Calculated results with some random noise added

- monoclinic ZrO2, La on the Zr sublattice next to the H_i defect: approximate HSE06 (remark: the host may rearrange around La_Zr–H_i(+2)) transition level below conduction band (+2/+1) 4.87 eV
- 4H-carborundum, vanadium diffusing interstitially, neutral charge state, unpaired electrons: 1: approximate DFT-HSE06 (remark: The lowest form's or the saddle's largest moves, in the smaller cell and then in HSE06, add up to over 0.8 Å, so HSE06's value is less sure) E_mig within the (0 0 1) plane 2.96 eV
- hafnon, HfSiO4, B_Si-N_O pair: approximate HSE06 binding energy (positive if they attract) (B_Si(-1) + N_O(0) → B_Si–N_O(-1)) 0.4 eV
- YOF, diffusing N interstitials, q = -3, rhombohedral: approximate HSE06 (remark: In r2SCAN a form with the displaced host atom further from the guest, or the host further rearranged, lies up to 0.5 eV below the lowest compact form; In r2SCAN the search met a form with two or more host atoms on other elements' sites, 1.3 eV under the path's top) migration enthalpy (within the (0 0 1) plane) 2.35 eV
- α-Al2O3 in R-3c, single N atom replacing O in the first coordination shell of the Hf_Al substitutional defect: approximate HSE06 +2/+1 charge-state transition energy above the VBM 0.98 eV
- β-Si3N4, empty N lattice site in the first coordination shell of the P_Si substitutional defect: approximate HSE06 (remark: P_Si–v_N can rearrange into a lower defect) ε(0/-3) measured down from the conduction band edge 1.44 eV
- HfO2 in P21/c, interstitial La atoms in charge state +3, monoclinic: approximate HSE06 (remark: In r2SCAN a form with the displaced host atom further from the guest, or the host further rearranged, lies up to 0.1 eV below the lowest compact form) hopping barrier for long-range diffusion (along [1 1 0]) 2.49 eV
- wurtzite AlN, Be substituting for Al paired with Mg on the Al site: approximate HSE06 0/-1 transition level relative to the CBM (downward) 4.88 eV